Machine-learning estimates, not calculations

Q: What does estimated r2SCAN+rVV10 give for Pd2B(101) [Pnnm]/YSi2(101) [I4_1/amd]?
A: The work of interfacial separation is 2.72 J/m2.

Q: What does estimated r2SCAN+rVV10 give for KF(100) [Fm-3m]/Ba2SnO4(001) [I4/mmm]?
A: The work of interfacial separation is 0.36 J/m2.

Task: estimate the estimated r2SCAN+rVV10 result for Zr3O(10-11) [R-3c]/Na(110) [Im-3m].
Answer: work of interfacial separation 1.07 J/m2

Q: What does estimated r2SCAN+rVV10 give for CdP2(100) [Pna2_1]/GdAlO3(100) [Pnma]?
A: The work of interfacial separation is 0.92 J/m2.

Task: estimate the estimated r2SCAN+rVV10 result for Pa-3 PdAs2(100) on R-3m HgIn(10-14).
Answer: work of interfacial separation 1.36 J/m2

Task: estimate the estimated r2SCAN+rVV10 result for HoHg(100) [Pm-3m]/ZnSiN2(010) [Pna2_1] (remark: this method failed a lab check: work of separation).
Answer: work of interfacial separation 3.31 J/m2

Task: estimate the estimated r2SCAN+rVV10 result for Ni3B(001) [Pnma]/Ta2Si(101) [I4/mcm].
Answer: work of interfacial separation 4.93 J/m2

Q: What does estimated r2SCAN+rVV10 give for Ru(0001) [P6_3/mmc]/HfSi2(021) [Cmcm]?
A: The work of interfacial separation is 4.62 J/m2.